| Crystal | Symmetry | Case | Theory | Remark | Result |
|---|---|---|---|---|---|
| Bi2SbAu3S3 | Pbam, No. 55 | - | ML-r2SCAN meta-GGA | - | direction-averaged coefficient of linear thermal expansion (CLTE) at 300 K 12.3 ppm/°C |
| In2GaSiTe4 (102) | I-42m, No. 121 | - | ML-r2SCAN+rVV10 | - | E_surf 0.28 J/m^2 |
| InP0.1875As0.8125/AlSb, strained to InP (110) | - | - | ML-HSE06 + spin-orbit coupling | this method failed a lab check | VBM of InAs0.8125P0.1875 relative to AlSb -0.41 eV |
| In9Se54S37 glass (at.%) | - | - | ML-r2SCAN+rVV10 | a learned potential made the glass | Young modulus 14.0 GPa |
| BaNd2ZnO5 | I4/mcm, No. 140 | - | ML-HSE06 hybrid DFT | 4f levels left out | estimated band gap E_g 4.66 eV |
| AcCoO3 | Imma | - | ML-r2SCAN+U | - | bulk modulus B_0 181 GPa |
| Ta2O5 | C2/c | (100) surface | ML-r2SCAN meta-GGA | - | ionization energy 7.65 eV |
| amorphous Si42Al42Sr16 oxide | - | - | ML-r2SCAN meta-GGA | a learned potential made the glass | estimated bandgap energy with band tails included 4.38 eV |
| Fe(110)/Y2Si2O7(110) stack | - | - | ML-r2SCAN+rVV10 | this method failed a lab check | ideal work of separation 1.27 J/m^2 |
| LaW2As5 | Pm, No. 6 | W and As on each other's sites, charge: 0 | ML-r2SCAN meta-GGA | - | total energy change on exchanging the positions of two nearby atoms 4.16 eV |
| Ni(001)/B2O3(01−11) stack | - | - | ML-r2SCAN+rVV10 with HSE06 band edges | - | electron barrier height 3.30 eV |
| BaZrS3 | Amm2, No. 38 | Ba vacancy (V_Ba) diffusion, ion charge: 2, path: the easiest | ML-HSE06 on a learned potential's paths | - | migration barrier 1.84 eV |
| La3SbP2 | P-3m1, No. 164 | - | ML-HSE06 hybrid DFT | - | estimated band gap E_g 0.00 eV |
| LuBr3 | P63/m, No. 176 | - | ML-r2SCAN and r2SCAN+rVV10 | - | static dielectric constant 7.0 |
| Li10Ru2WO11 | I-4m2 | - | ML-r2SCAN meta-GGA | - | electronic contribution to the dielectric constant from r2SCAN 5.50 |
| BaCaZnAs2 (110) | Cmc21, No. 36 | from the bulk band edges | ML-r2SCAN+rVV10 | - | ionization energy 3.06 eV |